Estimated by a model fitted to DFT

{"compound": "film of IrGe(011) (Pnma) on K2PtS2(001) (Immm)", "method": "ML-predicted r2SCAN+rVV10", "remark": "this method failed a lab check: work of separation", "work of separation [J/m²]": 0.54}
{"compound": "film of MgPd(110) (Pm-3m) on MgSiN2(010) (Pna21)", "method": "ML-predicted r2SCAN+rVV10", "remark": "this method failed a lab check: work of separation", "work of separation [J/m²]": 1.56}
{"compound": "P63/mmc AgAlO2(10-10) on C2/m AlWO4(20-1)", "method": "ML-predicted r2SCAN+rVV10", "work of separation [J/m²]": 0.47}
{"compound": "film of Zr5Te4(100) (I4/m) on MgSc2S4(110) (Fd-3m)", "method": "ML-predicted r2SCAN+rVV10", "remark": "this method failed a lab check: work of separation", "work of separation [J/m²]": 0.72}
{"compound": "film of Cu(111) (Fm-3m) on FeGa3(101) (P42/mnm)", "method": "ML-predicted r2SCAN+rVV10", "remark": "this method failed a lab check: work of separation", "work of separation [J/m²]": 2.75}
{"compound": "Fm-3m PtIn2(111) on Pnma ZrPtGe(001)", "method": "ML-predicted r2SCAN+rVV10", "work of separation [J/m²]": 2.2}
{"compound": "Cmc21 HfGeTe4(010) on Immm Sr2PdO3(001)", "method": "ML-predicted r2SCAN+rVV10", "work of separation [J/m²]": 0.33}
{"compound": "film of CsHgF3(110) (Pm-3m) on Ba2ZnAs2(010) (Ibam)", "method": "ML-predicted r2SCAN+rVV10", "work of separation [J/m²]": 1.55}
{"compound": "film of Ti3InN(100) (Pm-3m) on SrPd2(100) (Fd-3m)", "method": "ML-predicted r2SCAN+rVV10", "work of separation [J/m²]": 2.62}
{"compound": "W(110) on PbO(001) (litharge type)", "method": "ML-predicted r2SCAN+rVV10", "remark": "this method failed a lab check: a work of adhesion's change between two substrates", "work of separation [J/m²]": 0.89}
{"compound": "film of NiAl(110) (Pm-3m) on PtAl(100) (P213)", "method": "ML-predicted r2SCAN+rVV10", "work of separation [J/m²]": 2.88}
{"compound": "Fm-3m YH2(110) on P4132 Nb3Al2C(110)", "method": "ML-predicted r2SCAN+rVV10", "work of separation [J/m²]": 2.39}
{"compound": "film of In(101) (I4/mmm) on NbP(001) (I41md)", "method": "ML-predicted r2SCAN+rVV10", "work of separation [J/m²]": 2.86}
{"compound": "Co(0001) on NbSi2(11−21) (C40 structure)", "method": "ML-predicted r2SCAN+rVV10", "remark": "this method has passed no lab check, and failed one on pairs that react", "work of separation [J/m²]": 4.14}
{"compound": "film of Fe2B(101) (I4/mcm) on Ti3InN(100) (Pm-3m)", "method": "ML-predicted r2SCAN+rVV10", "work of separation [J/m²]": 3.96}
{"compound": "Pm-3m CoAl(110) on C2/m In2Ge2O7(110)", "method": "ML-predicted r2SCAN+rVV10", "remark": "this method failed a lab check: work of separation", "work of separation [J/m²]": 2.03}
{"compound": "P4/nmm ZrS(001) on I4/mmm TiGa3(001)", "method": "ML-predicted r2SCAN+rVV10", "work of separation [J/m²]": 2.31}
{"compound": "R-3m KNdS2(0001) on Pm-3m SrZrO3(100)", "method": "ML-predicted r2SCAN+rVV10", "work of separation [J/m²]": 0.55}
{"compound": "film of ZrSi2(010) (Cmcm) on NdS2(010) (P21/c)", "method": "ML-predicted r2SCAN+rVV10", "remark": "this method failed a lab check: work of separation", "work of separation [J/m²]": 2.11}
{"compound": "film of YSb(100) (Fm-3m) on Y5Ge3(10-10) (P63/mcm)", "method": "ML-predicted r2SCAN+rVV10", "work of separation [J/m²]": 1.51}
{"compound": "Immm Sr2PdO3(001) on R3m Sb2TeSe2(0001)", "method": "ML-predicted r2SCAN+rVV10", "work of separation [J/m²]": 0.44}
{"compound": "film of PdCoO2(0001) (R-3m) on CuS(0001) (P63/mmc)", "method": "ML-predicted r2SCAN+rVV10", "work of separation [J/m²]": 2.91}
{"compound": "film of BaMoO3(100) (Pm-3m) on W(100) (Im-3m)", "method": "ML-predicted r2SCAN+rVV10", "work of separation [J/m²]": 3.61}
{"compound": "film of Ni3C(01-12) (R-3c) on WB2(0001) (P63/mmc)", "method": "ML-predicted r2SCAN+rVV10", "work of separation [J/m²]": 5.25}
{"compound": "film of Zr3AlN(001) (Cmcm) on PdCoO2(01-12) (R-3m)", "method": "ML-predicted r2SCAN+rVV10", "work of separation [J/m²]": 3.51}
{"compound": "Al(111) on NbSi2(11−21) (C40 structure)", "method": "ML-predicted r2SCAN+rVV10", "remark": "this method has passed no lab check, and failed one on pairs that react", "work of separation [J/m²]": 2.69}
{"compound": "film of Cu3Sn(100) (Pmmn) on AuSn(10-10) (P63/mmc)", "method": "ML-predicted r2SCAN+rVV10", "work of separation [J/m²]": 1.36}
{"compound": "Pnma SrHfO3(001) on P-4m2 Ga2AsP(100) [zincblende (110)]", "method": "ML-predicted r2SCAN+rVV10", "work of separation [J/m²]": 1.27}
{"compound": "Im-3m W(111) on P63/mcm Ta5N6(0001)", "method": "ML-predicted r2SCAN+rVV10", "work of separation [J/m²]": 3.63}
{"compound": "film of ZrH2(101) (I4/mmm) on IrAs3(100) (Im-3)", "method": "ML-predicted r2SCAN+rVV10", "remark": "this method failed a lab check: work of separation", "work of separation [J/m²]": 1.77}
{"compound": "film of Ca2SnO4(101) (Pbam) on K2Se(110) (Fm-3m)", "method": "ML-predicted r2SCAN+rVV10", "work of separation [J/m²]": 0.68}
{"compound": "film of CuCl(100) (F-43m) on NdSF(001) (P4/nmm)", "method": "ML-predicted r2SCAN+rVV10", "work of separation [J/m²]": 0.89}